At the ML-r2SCAN with HSE06 band edges level, a film of AuGa on GaP(110) (remark: this method failed a lab check) shows a Φ_Bn of 1.46 eV. According to ML-r2SCAN with HSE06 band edges, PdCu3 on ZnO(000-1) (remark: this method failed a lab check) has a Φ_Bn of 0.53 eV. According to ML-r2SCAN with HSE06 band edges, MgEr on Ga2AsP(001) (remark: this method failed a lab check; 4f levels left out) has a Φ_Bn of 0.73 eV. According to ML-r2SCAN with HSE06 band edges, a film of W5Si3 on Si(001), with Cl segregation (remark: this method failed a lab check) has a Φ_Bn of 0.56 eV. At the ML-r2SCAN with HSE06 band edges level, ScPd on diamond(001) (remark: this method failed a lab check) shows a Φ_Bn of 4.31 eV. At the ML-r2SCAN with HSE06 band edges level, a film of TiAl2 on ZnS(001) (remark: this method failed a lab check) shows a Φ_Bn of 0.95 eV. According to ML-r2SCAN with HSE06 band edges, a film of Ta5B6 on Si(110), with F segregation (remark: this method failed a lab check) has a Φ_Bn of 0.47 eV. According to ML-r2SCAN with HSE06 band edges, a film of NiP on AlN(000-1) (remark: this method failed a lab check) has a Φ_Bn of 2.12 eV. According to ML-r2SCAN with HSE06 band edges, YTe on N-terminated diamond(110) (remark: this method failed a lab check) has a Φ_Bn of 2.32 eV. At the ML-r2SCAN with HSE06 band edges level, a film of YPt3 on α-Ga2O3(0001) (remark: this method failed a lab check) shows a Φ_Bn of 0.70 eV. According to ML-r2SCAN with HSE06 band edges, IrTe2 on N-terminated diamond(001) (remark: this method failed a lab check) has a Φ_Bn of 3.33 eV. At the ML-r2SCAN with HSE06 band edges level, a film of ScRu on F-terminated diamond(110) (remark: this method failed a lab check) shows a Φ_Bn of 1.30 eV. According to ML-r2SCAN with HSE06 band edges, Pt7Cu on AlN(0001) (remark: this method failed a lab check) has a Φ_Bn of 3.44 eV. At the ML-r2SCAN with HSE06 band edges level, a film of PtZn on Ge(111) (remark: this method failed a lab check) shows a Φ_Bn of 0.66 eV. At the ML-r2SCAN with HSE06 band edges level, MgAg on α-Ga2O3(0001) (remark: this method failed a lab check) shows a Φ_Bn of 0.09 eV. At the ML-r2SCAN with HSE06 band edges level, a film of VIr on InAlAs2(110) (remark: this method failed a lab check) shows a Φ_Bn of 0.47 eV. At the ML-r2SCAN with HSE06 band edges level, a film of ScCo on 4H-SiC(000-1) (remark: this method failed a lab check) shows a Φ_Bn of 1.64 eV. According to ML-r2SCAN with HSE06 band edges, VIr3 on ZnTe(001) (remark: this method failed a lab check) has a Φ_Bn of 1.53 eV. At the ML-r2SCAN with HSE06 band edges level, a film of VN on 6H-SiC(000-1) (remark: this method failed a lab check) shows a Φ_Bn of 1.93 eV. According to ML-r2SCAN with HSE06 band edges, a film of Hf2Si on GaSb(110) (remark: this method failed a lab check) has a Φ_Bn of 0.30 eV. At the ML-r2SCAN with HSE06 band edges level, a film of TiCo3 on 3C-SiC(110) (remark: this method failed a lab check) shows a Φ_Bn of 0.50 eV. At the ML-r2SCAN with HSE06 band edges level, a film of NbCo2Ga on 3C-SiC(001) (remark: this method failed a lab check) shows a Φ_Bn of 0.48 eV. At the ML-r2SCAN with HSE06 band edges level, a film of YPd3 on AlN(0001) (remark: this method failed a lab check) shows a Φ_Bn of 2.81 eV. According to ML-r2SCAN with HSE06 band edges, a film of YB2 on Si(111), with Sb segregation (remark: this method failed a lab check) has a Φ_Bn of 0.34 eV.